Learned estimates of DFT results for known or invented materials

Crystal & Symmetry & Functional & Result \\
\hline
Ca6ON2F3 & C2/m, No. 12 & ML-r2SCAN, quasi-harmonic to first order & αV/3 at room temperature (r2SCAN) 16.2 10⁻⁶/K \\
Ta2MgC & P6_3/mmc, No. 194 & ML-r2SCAN, quasi-harmonic to first order & αV/3 at room temperature (r2SCAN) 6.7 10⁻⁶/K \\
MgCdAs4 & F222 & ML-r2SCAN+rVV10 & orientation-averaged linear expansion coefficient α(300 K) 7.2 10⁻⁶/K \\
CaGa4O8 & P212121 & ML-r2SCAN+U & orientation-averaged linear expansion coefficient α(300 K) 6.5 10⁻⁶/K \\